Crystal  Symmetry  Case  Method  Remark  Result
monoclinic CaTiP2O8  C2/m  -  ML-r²SCAN  -  shear modulus 55 GPa
triclinic chromium copper manganese sulfide (Cr4Cu6MnS10)  P-1  -  ML-r²SCAN  -  formation energy -0.69 eV/atom
orthorhombic rubidium hafnium titanium nitride (RbHf3Ti15N22)  Cmc21  (1 0 0) face  ML-r²SCAN  -  work function 1.83 eV
cubic elemental rhodium (Rh)  Fm-3m  Ir as a dilute alloying solute  ML-r²SCAN  -  heat of solution from its element -0.02 eV
monoclinic GdLiSi2N4  Pc  -  ML-r²SCAN  -  estimated band gap 3.31 eV
amorphous CuPdSi (atomic ratio Cu:Pd:Si = 84:7:9)  -  -  ML-r²SCAN  a learned potential made the glass; the modulus is about 15% above a fully relaxed glass's  Young's modulus 92 GPa
HgCu2O3  R-3m  Cu migration by the interstitial mechanism, charge: 2, path: the easiest  ML-HSE06 on a learned potential's paths  -  migration barrier 0.58 eV
amorphous Ta44Si42Mg14 oxynitride with 40% N  -  -  an ML model of a learned potential  -  density 5.45 g/cm³
Ge/Al0.625Ga0.375As0.75P0.25 heterojunction on Si0.5Ge0.5(001)  -  -  ML-HSE06+SOC  this method failed a lab check  electron barrier from the first layer into the second -0.06 eV
tetragonal tantalum tungsten arsenide (Ta2W2As)  I4/mmm  (1 1 0) face  ML-r²SCAN  -  work function 4.43 eV
SrMg9Pd2  I41/amd  -  ML-r²SCAN  -  estimated band gap 0.00 eV
amorphous La–Ta–Al–Si–O (18.5 at.% La, 7.3 at.% Ta, 6.5 at.% Al, 4 at.% Si and 63.7 at.% O)  -  -  an ML model of a learned potential  -  density 5.86 g/cm³
ErAu/AlGaN2(10-10) interface  -  -  ML-r²SCAN  -  interface energy -0.31 J/m²
tetragonal MoSi2O7  P4bm  -  ML-r²SCAN+rVV10  -  mean electron effective mass 5.2 m_e
amorphous Zr57Ta12Si31  -  -  ML-r²SCAN  a learned potential made the glass  density 6.97 g/cm³
Sr4PdSe3  R-3m  -  ML-HSE  -  estimated band gap 1.36 eV